Estimates for ideal, clean interfaces

When anti-ThCr2Si2-type La$_{2}$BiO$_{2}$(101)/WC-type MoP(10$\bar{1}$1) is calculated with ML-estimated r²SCAN+rVV10, the W$_{sep}$ is 1.69 J/m2.

We ran ML-estimated r²SCAN+rVV10 on hexagonal Tm(10$\bar{1}$1)/tetragonal CuMnAs(100) and found that its W$_{sep}$ is 2.88 J/m2.

When orthorhombic Pd$_{3}$Te$_{2}$(010)/rhombohedral KLaS$_{2}$(10$\bar{1}$4) is calculated with ML-estimated r²SCAN+rVV10 (remark: this method failed a lab check: work of separation), the W$_{sep}$ is 0.92 J/m2.

When tetragonal Mo$_{3}$B$_{2}$(201)/fcc Au(100) is calculated with ML-estimated r²SCAN+rVV10, the W$_{sep}$ is 3.15 J/m2.

When cubic LuPd(100)/tetragonal BaWO$_{4}$(112) is calculated with ML-estimated r²SCAN+rVV10 (remark: this method failed a lab check: work of separation), the W$_{sep}$ is 1.42 J/m2.

We ran ML-estimated r²SCAN+rVV10 on orthorhombic CaAg(111)/hexagonal TiB$_{2}$(10$\bar{1}$2) and found that its W$_{sep}$ is 2.38 J/m2.

When cubic HoTl(110)/monoclinic TaON(100) is calculated with ML-estimated r²SCAN+rVV10 (remark: this method failed a lab check: work of separation), the W$_{sep}$ is 1.93 J/m2.

When cubic InP(110)/hexagonal PbI$_{2}$(0001) [4H polytype] is calculated with ML-estimated r²SCAN+rVV10, the W$_{sep}$ is 0.19 J/m2.

When α-W(110)/cubic GaN(110) is calculated with ML-estimated r²SCAN+rVV10 (remark: this method failed a lab check: work of separation), the W$_{sep}$ is 3.39 J/m2.

When monoclinic ZrS$_{3}$(001)/rhombohedral NaNO$_{3}$(10$\bar{1}$1) is calculated with ML-estimated r²SCAN+rVV10, the W$_{sep}$ is 0.18 J/m2.

We ran ML-estimated r²SCAN+rVV10 on Rh(001)/VB(111) (CrB structure) (remark: this method has passed no lab check, and failed one on pairs that react) and found that its W$_{sep}$ is 5.86 J/m2.

When tetragonal InGaSb$_{2}$(100) [zincblende (110)]/perovskite KMgH$_{3}$(110) is calculated with ML-estimated r²SCAN+rVV10, the W$_{sep}$ is 0.62 J/m2.

When cubic CoAl(110)/orthorhombic Co$_{2}$Si(100) is calculated with ML-estimated r²SCAN+rVV10, the W$_{sep}$ is 4.12 J/m2.

We ran ML-estimated r²SCAN+rVV10 on Immm Nb3B4(001) on R-3m KLaTe2(10-14) (remark: this method failed a lab check: work of separation) and found that its W$_{sep}$ is 1.31 J/m2.

We ran ML-estimated r²SCAN+rVV10 on hexagonal Ta$_{2}$AlC(0001)/tetragonal ZrAl$_{3}$(101) and found that its W$_{sep}$ is 4.08 J/m2.

We ran ML-estimated r²SCAN+rVV10 on orthorhombic Zr$_{3}$AlN(010)/CsCl-type TlCl(110) (remark: this method failed a lab check: work of separation) and found that its W$_{sep}$ is 1.7 J/m2.

We ran ML-estimated r²SCAN+rVV10 on C40 NbGe$_{2}$(10$\bar{1}$0)/orthorhombic LaAsTe(001) (remark: this method failed a lab check: work of separation) and found that its W$_{sep}$ is 1.36 J/m2.

When I-42d CuInSe2(110) on Fd-3m MgAl2O4(110) is calculated with ML-estimated r²SCAN+rVV10, the W$_{sep}$ is 0.92 J/m2.

We ran ML-estimated r²SCAN+rVV10 on tetragonal Zn$_{3}$P$_{2}$(001)/cubic CuBr(100) and found that its W$_{sep}$ is 1.28 J/m2.

When hexagonal Sc$_{5}$Ge$_{3}$(10$\bar{1}$0)/tetragonal AgLaOS(102) is calculated with ML-estimated r²SCAN+rVV10 (remark: this method failed a lab check: work of separation), the W$_{sep}$ is 2.5 J/m2.

When hexagonal Pd$_{2}$Ge(11$\bar{2}$1)/α-W(110) is calculated with ML-estimated r²SCAN+rVV10, the W$_{sep}$ is 3.95 J/m2.

We ran ML-estimated r²SCAN+rVV10 on rock-salt TbAs(100)/orthorhombic BaPd(010) and found that its W$_{sep}$ is 1.01 J/m2.

We ran ML-estimated r²SCAN+rVV10 on tetragonal TiAl$_{3}$(112)/hexagonal Zn(0001) and found that its W$_{sep}$ is 1.86 J/m2.

We ran ML-estimated r²SCAN+rVV10 on cubic CoSi$_{2}$(110)/orthorhombic Ru$_{5}$Si$_{3}$(100) and found that its W$_{sep}$ is 4.19 J/m2.